Machine-learning estimates, not calculations

Within ML-r2SCAN+rVV10, MgAu(110) on top of TiAl(001) is found to have a work of separation of 3 J/m².

Within ML-r2SCAN+rVV10, YGe3(010) on top of ScAl3(100) is found to have a work of separation of 2.7 J/m².

Gd2BiO2(001) on top of HoS(100) was studied in ML-r2SCAN+rVV10, where its work of separation equals 2 J/m².

TiGe2(010) on top of FeGa3(001) was studied in ML-r2SCAN+rVV10 (remark: this method failed a lab check: work of separation), where its work of separation equals 2.3 J/m².

Within ML-r2SCAN+rVV10, Pm-3m LaSn3(111) on Fm-3m Fe3Al(111) is found to have a work of separation of 2.5 J/m².

P-6m2 WC(11-20) on F-43m NiMnSb(111) was studied in ML-r2SCAN+rVV10, where its work of separation equals 3.8 J/m².

Within ML-r2SCAN+rVV10, Pnma LaYO3(110) on Pnnm FeAs2(001) is found to have a work of separation of 1.5 J/m².

Ti6O(0001) on top of Li2ZrF6(10-10) was studied in ML-r2SCAN+rVV10 (remark: this method failed a lab check: work of separation), where its work of separation equals 0.7 J/m².

Ce(111) bonded to N-ended Ta2N(−12−11) was studied in ML-r2SCAN+rVV10 (remark: this method has passed no lab check, and failed one on pairs that react), where its work of separation equals 3.3 J/m².

Fm-3m Ca(100) on F-43m GaP(100) was studied in ML-r2SCAN+rVV10 (remark: this method failed a lab check: work of separation), where its work of separation equals 3.4 J/m².

Within ML-r2SCAN+rVV10, hexagonal NbN(10-11) on top of AcOCl(001) (remark: this method failed a lab check: work of separation) is found to have a work of separation of 0.7 J/m².

Pd20Te7(11-20) on top of Zr(10-10) was studied in ML-r2SCAN+rVV10, where its work of separation equals 3.9 J/m².

Within ML-r2SCAN+rVV10, Mo3B2(100) on top of OsAl2(001) (remark: this method failed a lab check: work of separation) is found to have a work of separation of 4.4 J/m².

MgAu(100) on top of tetragonal YSi2(101) was studied in ML-r2SCAN+rVV10, where its work of separation equals 2.2 J/m².

Pnma Co2Si(100) on C2/m NbTe2(10-1) was studied in ML-r2SCAN+rVV10, where its work of separation equals 2.2 J/m².

Y(0001) on SrF2(110) (fluorite structure) was studied in ML-r2SCAN+rVV10 (remark: this method failed a lab check: a work of adhesion's change between two substrates), where its work of separation equals 0.8 J/m².